W(110) on CaCO3(10−14) (calcite structure) | ML-r²SCAN+rVV10 (remark: this method failed a lab check) | work of separation W_sep 0.8 J m-2
V(110) on Ti-terminated TiB2(0001) (aluminium diboride structure) | ML-r²SCAN+rVV10 (remark: this method failed a lab check) | work of separation W_sep 5.1 J m-2
Pt3Sn(111) on TaN(10−10) (tungsten carbide structure) | ML-r²SCAN+rVV10 (remark: this method failed a lab check) | work of separation W_sep 1.9 J m-2
Pt(001) on Hf-terminated HfB2(0001) (aluminium diboride structure) | ML-r²SCAN+rVV10 (remark: this method failed a lab check) | work of separation W_sep 6.3 J m-2